ML-r2SCAN+rVV10 shifted to the HSE06 gap gives Cs3KNp2N6 (C2/m) a refractive index at 589 nm of 2.95.
ML-r2SCAN meta-GGA predicts that Mg2ZnSn3 intermetallic (P63/mmc, No. 194) has a reflectance (450 nm) of 71.7 %.
ML-HSE06 hybrid DFT predicts that Th2Ge3C3N10 (P41212, No. 92) has a predicted least direct gap of 4.09 eV.
ML-r2SCAN meta-GGA predicts that the titanium molybdenum germanide Ti2MoGe6 (C222, No. 21) has a Young's modulus of 265 GPa.